A fitted model's guesses for known or invented materials (not simulated directly)

Task: estimate the ML-r2SCAN meta-GGA result for cubic V3Al2O (P4132, No. 213).
Answer: cohesive energy per atom 4.98 eV atom⁻¹

Q: What does ML-r²SCAN+rVV10 give for Ca2Br3Cl (C2/m)?
A: The predicted band gap including spin-orbit coupling is 4.95 eV.

Q: What does ML-r2SCAN meta-GGA give for rhombohedral LaPtSi2 (R-3m, No. 166)?
A: The imaginary relative permittivity (2nk) at 633 nm is 15.3.

Q: What does ML-r2SCAN meta-GGA give for rhombohedral Ca6Zn50Cu3Pd6 (R3m, No. 160)?
A: The spectral reflectance R(λ) at 633 nm is 71.7 %.